Estimated by a model fitted to DFT

crystal  method  remark  result
lanthanum(001)/C-terminated ditungsten carbide (110) interface  estimated r²SCAN+rVV10  this method has passed no lab check, and failed one on pairs that react  ideal work of separation (W_sep) 3.21 J m-2
Cmcm ScGe(111) on R-3m CuInO2(01-12)  estimated r²SCAN+rVV10  this method failed a lab check: work of separation  separation work 1.27 J m-2
film of cubic xenon(110) on monoclinic bismuth diselenide (100)  estimated r²SCAN+rVV10  -  separation work 0.19 J m-2
film of tetragonal Pt₃Ge(101) on cubic niobium(110)  estimated r²SCAN+rVV10  -  separation work 4.69 J m-2
film of trigonal praseodymium oxyselenide (0001) on orthorhombic Ba₂ZnBi₂(110)  estimated r²SCAN+rVV10  -  separation work 0.48 J m-2
P63/mcm Zr5Si3(10-10) on Fd-3m LaRu2(100)  estimated r²SCAN+rVV10  -  separation work 3.51 J m-2
film of orthorhombic copper antimony disulfide (001) on cubic strontium oxide (100)  estimated r²SCAN+rVV10  -  separation work 0.67 J m-2
film of hexagonal tantalum digermanide (0001) on orthorhombic dicalcium germanide (100)  estimated r²SCAN+rVV10  this method failed a lab check: work of separation  separation work 1.49 J m-2
film of tetragonal tantalum dioxide (110) on cubic tantalum(110)  estimated r²SCAN+rVV10  -  separation work 2.87 J m-2
film of cubic praseodymium dihydride (111) on rhombohedral RbLuSe₂(0001)  estimated r²SCAN+rVV10  this method failed a lab check: work of separation  separation work 0.2 J m-2
film of monoclinic Pd₇Se₂(001) on cubic palladium diarsenide (100)  estimated r²SCAN+rVV10  -  separation work 2.03 J m-2
calcium(001)/α-silicon nitride-structured silicon nitride (101̄0) interface  estimated r²SCAN+rVV10  this method failed its lab check  ideal work of separation (W_sep) 2.82 J m-2
film of cubic lanthanum monoselenide (100) on tetragonal Zr₉S₂(001)  estimated r²SCAN+rVV10  -  separation work 1.66 J m-2
P4/mmm CoPt(001) on R-3m CuAlO2(11-20)  estimated r²SCAN+rVV10  this method failed a lab check: work of separation  separation work 1.57 J m-2
I41/amd Sn(101) on P6/mmm NbB2(10-11)  estimated r²SCAN+rVV10  -  separation work 1.68 J m-2
film of hexagonal LaGa₂(101̄2) on cubic lithium(110)  estimated r²SCAN+rVV10  -  separation work 1.74 J m-2